Estimated by a model fitted to DFT

ML-predicted HSE06 gives a complex of niobium substituting for silicon and substitutional antimony on the silicon sublattice in diamond cubic Si in Fd-3m a defect-pair binding energy for Nb_Si(+1) + Sb_Si(+1) → Nb_Si–Sb_Si(+2) of -0.25 eV.

ML-estimated HSE06 gives the Ta-on-Zr substitution directly beside the Ba_Zr substitutional defect in monoclinic ZrO2 (remark: shallow levels aren't counted) a ε(-1/-2) − E_V of 4.94 eV.

estimated HSE06 gives In on C's site next to vanadium (V, which isn't a vacancy) on C's site in C in Fd-3m an E_bind (> 0 is attractive) for (In_C–vanadium_C)^{×} formed from In_C′ + vanadium_C^{•} of 2.39 eV.

surrogate HSE06 predicts that the Ga_Mg-Sn_Mg pair in B1 MgO (remark: shallow levels aren't counted) has a transition level above valence band (+1/-1) of 5.56 eV.

ML-HSE06 predicts that the Li_Ga-Na_Ga complex in In0.5Ga0.5As, with In and Ga in alternate (001) planes (the real alloy is mostly random) has a binding energy (positive if they attract) (Li_Ga(-1) + Na_Ga(0) → Li_Ga–Na_Ga(-1)) of 0.52 eV.

ML-estimated HSE06 predicts that Sn occupying one Ge site adjacent to a single Ge vacancy in rutile GeO2 (remark: shallow levels aren't counted) has a (-1/-2) level measured from the valence band maximum of 1.81 eV.

ML-estimated HSE06 predicts that scandium replacing a zinc atom paired with the gallium vacancy in InGaZnO4 in P2/m (an ordered alloy) (remark: shallow levels aren't counted) has a ε(-1/-2) above the valence band maximum of 1.33 eV.

estimated HSE06 predicts that one Co atom in an interstitial position next to substitutional Ga on the Ti site in anatase TiO2 has a binding energy (positive if they attract) (Fermi level at the conduction band's bottom) of 0.25 eV.

estimated HSE06 predicts that a nearest-neighbor pair of interstitial O and Se substituting for O in o-HfO2 in Pca21 (remark: shallow levels aren't counted) has a thermodynamic -2/-4 level above the valence band of 5.94 eV.

ML-estimated HSE06 predicts that a nearest-neighbor pair of a copper interstitial and a chlorine atom at an interstitial site in wurtzite GaN in P63mc (remark: shallow levels aren't counted) has a E(+1/0) − E_VBM of 2.13 eV.

ML-estimated HSE06 predicts that Au in interstitial configuration [+1] in YOF (rhombohedral) has a migration energy of 1.38 eV.

surrogate HSE06 gives the La-on-Sn substitution adjacent to an interstitial Li atom in romarchite (SnO) a reaction energy gain for La_Sn(-1) + Li_i(+1) → La_Sn–Li_i(0) of 0.44 eV.